Surrogate-model predictions for real and hypothetical materials

Within ML-r2SCAN+rVV10 with HSE06 band edges, monolayer PtSe2/CuZn (110) (remark: this method failed a lab check) is found to have an electron injection barrier of 0.89 eV.
monolayer InSe/Ag (111) was studied in ML-r2SCAN+rVV10 with HSE06 band edges (remark: this method failed a lab check), where its electron injection barrier equals 0.14 eV.